Surrogate-model predictions

When the cubic SrHg (110)/orthorhombic CaBr2 (010) interface is calculated with ML-r²SCAN+rVV10 (remark: this method failed a lab check: work of separation), the ideal work of separation (W_sep) is 0.38 J/m2.

When the orthorhombic Pd7Se4 (010)/orthorhombic BaI2 (100) interface is calculated with ML-r²SCAN+rVV10 (remark: this method failed a lab check: work of separation), the ideal work of separation (W_sep) is 0.65 J/m2.

When the cubic Pd3Sn (111)/tetragonal NbTe4 (100) interface is calculated with ML-r²SCAN+rVV10, the ideal work of separation (W_sep) is 1.18 J/m2.

When Zn(0001) on GaN(10−10) (wurtzite structure) is calculated with ML-r²SCAN+rVV10 (remark: this method failed its lab check), the separation work is 1.32 J/m2.

When the cubic NbRh3 (100)/cubic LiCl (100) interface is calculated with ML-r²SCAN+rVV10 (remark: this method failed a lab check: work of separation), the ideal work of separation (W_sep) is 0.74 J/m2.

When the orthorhombic Cu2GeTe3 (101)/rhombohedral BaSiF6 (11-20) interface is calculated with ML-r²SCAN+rVV10 (remark: this method failed a lab check: work of separation), the ideal work of separation (W_sep) is 0.32 J/m2.

When the cubic Au (110)/cubic ThRh3 (100) interface is calculated with ML-r²SCAN+rVV10, the ideal work of separation (W_sep) is 2.94 J/m2.

We ran ML-r²SCAN+rVV10 on the cubic Cu (110)/trigonal GeO2 (01-11) interface (remark: this method failed a lab check: work of separation) and found that its ideal work of separation (W_sep) is 2.24 J/m2.

When Pnnm PtGe2(101) on Fm-3m VN(100) is calculated with ML-r²SCAN+rVV10, the ideal work of separation (W_sep) is 1.45 J/m2.

We ran ML-r²SCAN+rVV10 on Co (0001) on Sc-terminated ScB2 (0001) (remark: this method has passed no lab check, and failed one on pairs that react) and found that its separation work is 4.04 J/m2.

We ran ML-r²SCAN+rVV10 on P63/mmc PdTe(10-10) on P42/nmc ZrO2(100) (remark: this method failed a lab check: work of separation) and found that its ideal work of separation (W_sep) is 0.42 J/m2.

When the W (110) [Im-3m]/cubic LaTe (100) interface is calculated with ML-r²SCAN+rVV10, the ideal work of separation (W_sep) is 1.95 J/m2.

We ran ML-r²SCAN+rVV10 on the cubic ErSb (100)/hexagonal Hf (10-10) interface and found that its ideal work of separation (W_sep) is 2.22 J/m2.

We ran ML-r²SCAN+rVV10 on the hexagonal Sc5Ge3 (0001)/tetragonal Bi2O2Te (101) interface (remark: this method failed a lab check: work of separation) and found that its ideal work of separation (W_sep) is 2.75 J/m2.

We ran ML-r²SCAN+rVV10 on Pm-3m Ni3Ge(100) on Pnma NiSi(001) and found that its ideal work of separation (W_sep) is 4.71 J/m2.

We ran ML-r²SCAN+rVV10 on P6/mmm VB2(10-12) on P4/nmm BaHCl(001) (remark: this method failed a lab check: work of separation) and found that its ideal work of separation (W_sep) is 0.8 J/m2.

When P63/mmc Pr(0001) on P42/mnm TiO2(100) is calculated with ML-r²SCAN+rVV10 (remark: this method failed a lab check: work of separation), the ideal work of separation (W_sep) is 1.91 J/m2.

We ran ML-r²SCAN+rVV10 on P42/mnm ZnF2(100) on P3121 BiPO4(10-10) and found that its ideal work of separation (W_sep) is 0.8 J/m2.

When the hexagonal NbN (10-10)/rhombohedral KNdTe2 (0001) interface is calculated with ML-r²SCAN+rVV10 (remark: this method failed a lab check: work of separation), the ideal work of separation (W_sep) is 0.43 J/m2.

We ran ML-r²SCAN+rVV10 on the cubic Ag (111)/tetragonal PtS (112) interface (remark: this method failed a lab check: work of separation) and found that its ideal work of separation (W_sep) is 1.65 J/m2.

When the cubic TmAu (110)/tetragonal YPO4 (110) interface is calculated with ML-r²SCAN+rVV10 (remark: this method failed a lab check: work of separation), the ideal work of separation (W_sep) is 1.3 J/m2.

When the tetragonal AuBr (001)/rhombohedral ZnTiO3 (0001) interface is calculated with ML-r²SCAN+rVV10, the ideal work of separation (W_sep) is 0.32 J/m2.

When the cubic MgAl2O4 (100)/tetragonal BaMoO4 (001) interface is calculated with ML-r²SCAN+rVV10, the ideal work of separation (W_sep) is 1.91 J/m2.

We ran ML-r²SCAN+rVV10 on the cubic SrCl2 (111)/orthorhombic Si2CN4 (100) interface and found that its ideal work of separation (W_sep) is 0.41 J/m2.

When the monoclinic TiS3 (001)/orthorhombic LaInO3 (001) interface is calculated with ML-r²SCAN+rVV10, the ideal work of separation (W_sep) is 0.57 J/m2.

When the tetragonal ThSiO4 (100)/tetragonal GdVO4 (100) interface is calculated with ML-r²SCAN+rVV10, the ideal work of separation (W_sep) is 1.78 J/m2.

We ran ML-r²SCAN+rVV10 on the hexagonal Co (0001)/tetragonal CuAu (110) interface and found that its ideal work of separation (W_sep) is 3.29 J/m2.

We ran ML-r²SCAN+rVV10 on the hexagonal Pd2Si (10-10)/tetragonal RuO2 (100) interface and found that its ideal work of separation (W_sep) is 2.26 J/m2.

We ran ML-r²SCAN+rVV10 on the cubic LaMg3 (111)/cubic Li2AgSb (110) interface (remark: this method failed a lab check: work of separation) and found that its ideal work of separation (W_sep) is 1.4 J/m2.

When the tetragonal Ta2Si (101)/hexagonal Pm (0001) interface is calculated with ML-r²SCAN+rVV10, the ideal work of separation (W_sep) is 3.06 J/m2.

We ran ML-r²SCAN+rVV10 on the orthorhombic HfSi (110)/cubic NdCd (110) interface and found that its ideal work of separation (W_sep) is 2.38 J/m2.

When the cubic CdO (100)/orthorhombic BaSiO3 (001) interface is calculated with ML-r²SCAN+rVV10, the ideal work of separation (W_sep) is 0.67 J/m2.